# Approximate values from a learned model for materials that may not exist

Within ML-r2SCAN+U, FeSeF7 in P-62c is found to have a magnetization of 0.001 T.